A fitted model's guesses.

Within ML-r²SCAN, the (110) surface of AgMg2InTe4 (I-4) is found to have a surface energy σ of 0.38 J/m².
the interface of In0.125Al0.75Ga0.125N with AlGaN (Al content 62.5%) (substrate: AlN(10−10)) was studied in ML-HSE06 + SOC (remark: this method failed a lab check), where its valence band offset E_v(In0.125Al0.75Ga0.125N) − E_v(Al0.625Ga0.375N) equals 0.11 eV.